Surrogate-model predictions

a TiAl3 (101)/SrPd5 (0001) stack was studied in ML-predicted r2SCAN+rVV10, where its work of separation equals 4.68 J/m².
Within ML-predicted r2SCAN+rVV10, Fm-3m Ir2P(111) on Fm-3m K2Se(111) (remark: this method failed a lab check: work of separation) is found to have a work of separation of 0.6 J/m².
Within ML-predicted r2SCAN+rVV10, a ZrC (100)/Cs2P3 (111) stack (remark: this method failed a lab check: work of separation) is found to have a work of separation of 0.46 J/m².
a Pd3Sn (100)/Sr3P4 (100) stack was studied in ML-predicted r2SCAN+rVV10 (remark: this method failed a lab check: work of separation), where its work of separation equals 3.03 J/m².
Within ML-predicted r2SCAN+rVV10, a ZrTe2 (0001)/LuIr2 (111) stack is found to have a work of separation of 1.54 J/m².
Within ML-predicted r2SCAN+rVV10, Fm-3m TaC(100) on Pnnm Zr2Se(100) is found to have a work of separation of 1.4 J/m².
Within ML-predicted r2SCAN+rVV10, Pt(001) on B-ended ScB2(11−21) (aluminium diboride structure) (remark: this method has passed no lab check, and failed one on pairs that react) is found to have a work of separation of 5.11 J/m².
Within ML-predicted r2SCAN+rVV10, the corundum-type Ga2O3 (11−20)/Zn (0001) interface (remark: this method failed a lab check: a work of adhesion's change between two substrates) is found to have a work of separation of 0.67 J/m².